About these data: all values are estimated by a machine-learned model of the named method and are neither calculated nor measured. Some random noise has been added.

At the ML-estimated r2SCAN+rVV10 level, the work of separation (relaxed separated slabs minus the joined interface, per unit area, with the impurity on its preferred side) for the Bi(0001)/HfSi2(111) (C49 structure) interface after the addition of 12.3 atoms/nm² of B (remark: this method has passed no lab check, and failed one on pairs that react) is 0.71 J/m2.
The ML-estimated HSE06 data give the interstitial binding energy (relative to the existing neutral cluster and a distant neutral interstitial, positive if bound) for the Cr interstitial bound to the Zn2V cluster in germanium as 2.2 eV.
The entry for the vacancy-dopant cluster Be4V in germanium after capturing interstitial Cl records the ML-estimated HSE06 interstitial binding energy (relative to the existing neutral cluster and a distant neutral interstitial, positive if bound) as 5.6 eV.
ML-estimated r2SCAN work of separation after relaxation for Os(0001) on C54-type TiSi2(010) with C impurities at 1.1e15 cm⁻² where the two meet (remark: not checked against measurements): about 2.9 J/m².
For a system consisting of the Ni(111)/ZrO2(100) (polar orthorhombic hafnia structure) boundary decorated with 1/3 ML of C (remark: not checked against measurements), the ML-estimated r2SCAN impurity-modified work of separation is 1.17 J/m2.
System: a dopant-vacancy complex of composition Sb2V in Ge after capturing the W interstitial (remark: all defects neutral); functional: ML-estimated HSE06; interstitial trapping energy: about 2.4 eV.
The ML-estimated HSE06 value of the interstitial trapping energy (energy before capture minus energy after, neutral charge states throughout) for interstitial Au bound to the vacancy-dopant cluster In2V in silicon is about 4.12 eV.
The binding energy for a defect pair in SiGe, ordered as zinc blende (the real alloy is random) with an empty Ge lattice site next to As occupying one Si site (remark: all defects neutral), according to ML-estimated HSE06, is 2.0 eV.
We report the ML-estimated r2SCAN+rVV10 film-substrate work of separation (including relaxation, with the impurity remaining on the surface where it is more stable) for B-ended TiB2(0001) (aluminium diboride structure) coated with Na(110), with a sheet density of 4.2e14 N atoms per cm² at the boundary (remark: this method has passed no lab check, and failed one on pairs that react) as 2.6 J/m².
Q: What is the ML-estimated HSE06 neutral complex binding energy for the Cd-on-Al substitution in the first coordination shell of one Bi atom in place of a host O atom in Al2O3 (R-3c)? A: 3.0 eV.
Within ML-estimated HSE06, the neutral binding energy (referenced to the two isolated neutral defects, positive if pairing is favoured) for one C atom in place of a host As atom directly beside a single Mn atom replacing B in zinc-blende BAs comes to 1.69 eV.
ML-estimated HSE06 puts the association energy (energy released on pairing, with all species neutral) for the 1NN complex of Si at a site normally held by O with Sc at an interstitial site in α-Al2O3 at 5.28 eV.
The ML-estimated r2SCAN functional places the best-site segregation energy (interface minus semiconductor interior) for LaZn4 on Si(001) with Sn substituting for Si at the interface (remark: an idealized interface) at -0.6 eV.
Our ML-estimated r2SCAN+rVV10 estimate of the work of separation (relaxed, with the impurity staying on whichever surface gives the lower energy) for an overlayer of Mo(110) on LaAlO3(10-10) (rhombohedral perovskite structure) with 7.9e14 atoms/cm² of S at the buried interface (remark: this method failed a lab check: a work of adhesion's change between two substrates) is 0.35 J/m².
Question: For the Sc_Si substitutional defect and the Na_i defect in adjacent positions in the orthorhombic Si2N2O lattice, what is the neutral binding energy (referenced to the two isolated neutral defects, positive if pairing is favoured) in ML-estimated HSE06? Answer: 5.4 eV.
For the dopant segregation energy for the Pb (fcc)/SiGe(001) heterointerface hosting one H atom in an interstitial position (remark: an idealized interface), the ML-estimated r2SCAN value is -0.90 eV.
